# Predictions of a model fitted to DFT for real and hypothetical materials (not first-principles results)

ML-r2SCAN run on As5O5N [P6_3/mmc, no. 194] finished: TD = 216 K